Machine-learning estimates, not calculations

bcc W(111) on rhombohedral Ba₂NF(011̄2); ML-estimated r²SCAN+rVV10 (remark: this method failed a lab check: work of separation); ideal work of separation 1.72 J/m²
CaCu5-type YCo₅(0001) on α-SeO₂(100); ML-estimated r²SCAN+rVV10 (remark: this method failed a lab check: work of separation); ideal work of separation 1.98 J/m²
orthorhombic RuB₂(100) on orthorhombic Nb₂B₃(111); ML-estimated r²SCAN+rVV10; ideal work of separation 3.66 J/m²
Im-3m Ta(110) on P4/mbm V3B2(201); ML-estimated r²SCAN+rVV10; ideal work of separation 5.54 J/m²
VC(001)/Cu(001) interface; ML-estimated r²SCAN+rVV10 (remark: this method has passed no lab check, and failed one on pairs that react); ideal work of separation 2.49 J/m²
RuB₂(110)/Ni(001) interface; ML-estimated r²SCAN+rVV10 (remark: this method has passed no lab check, and failed one on pairs that react); ideal work of separation 4.52 J/m²
hexagonal CuScO₂(112̄2) on tetragonal SrHCl(001); ML-estimated r²SCAN+rVV10; ideal work of separation 1.04 J/m²
rhombohedral Bi(011̄2) on WC-type MoP(0001); ML-estimated r²SCAN+rVV10; ideal work of separation 3.35 J/m²
cubic SrZrO₃(100) on cubic SrCl₂(111); ML-estimated r²SCAN+rVV10; ideal work of separation 0.58 J/m²
Im-3m Fe(110) on Fm-3m Th(111); ML-estimated r²SCAN+rVV10; ideal work of separation 3.81 J/m²
half-Heusler NbFeSb(110) on cubic Cu₃NbSe₄(110); ML-estimated r²SCAN+rVV10; ideal work of separation 1.6 J/m²
cubic ZrMo₂(110) on orthorhombic Ca₃SiO(100); ML-estimated r²SCAN+rVV10 (remark: this method failed a lab check: work of separation); ideal work of separation 1.66 J/m²
α-Pt₂Si(100) on monoclinic Ga₄GeO₈(201̄); ML-estimated r²SCAN+rVV10 (remark: this method failed a lab check: work of separation); ideal work of separation 0.59 J/m²
cubic NbC(100) on body-centered tetragonal In(001); ML-estimated r²SCAN+rVV10; ideal work of separation 1.4 J/m²
tetragonal HfO₂(101) on rhombohedral MgPdF₆(0001); ML-estimated r²SCAN+rVV10; ideal work of separation 0.76 J/m²
I4/mmm Y2BiO2(001) on P43212 SiO2(001); ML-estimated r²SCAN+rVV10 (remark: this method failed a lab check: work of separation); ideal work of separation 3.61 J/m²
R-3m LiPb(01-12) on Pm-3n V3Sn(100); ML-estimated r²SCAN+rVV10; ideal work of separation 1.85 J/m²
LiGaO₂(100)/La(111) interface; ML-estimated r²SCAN+rVV10 (remark: this method failed a lab check: a work of adhesion's change between two substrates); ideal work of separation 2.43 J/m²
orthorhombic In₄Se₃(010) on tetragonal MgSiAs₂(001); ML-estimated r²SCAN+rVV10; ideal work of separation 0.45 J/m²
B2 TiTc(100) on aragonite-type NdBO₃(101); ML-estimated r²SCAN+rVV10 (remark: this method failed a lab check: work of separation); ideal work of separation 1.28 J/m²
perovskite YScO₃(001) on cubic Cu₃TaSe₄(110); ML-estimated r²SCAN+rVV10; ideal work of separation 0.96 J/m²
hexagonal ZrB₂(112̄0) on M'-GdTaO₄(001); ML-estimated r²SCAN+rVV10 (remark: this method failed a lab check: work of separation); ideal work of separation 1.76 J/m²
P63/mmc Zr(0001) on Im-3m K(110); ML-estimated r²SCAN+rVV10; ideal work of separation 0.94 J/m²
body-centered tetragonal In(110) on cubic CsBr(110); ML-estimated r²SCAN+rVV10 (remark: this method failed a lab check: work of separation); ideal work of separation 0.29 J/m²